# Predictions of a model fitted to DFT for known or invented materials (not first-principles results)

Task: estimate the ML-r²SCAN result for La2MgO4 (Pbam) (temperature: 300).
Answer: direction-averaged phonon thermal conductivity of the isotopically pure crystal at 300 K from the Boltzmann transport equation with r2SCAN 2.52 W/m-K

Q: What does ML-r2SCAN with HSE06 band edges give for N(O) in Y4O(SeO3)Se2 (Pm) (remark: further charges may be stable)?
A: The (-1/0) defect level above the top of the valence band is 0.13 eV.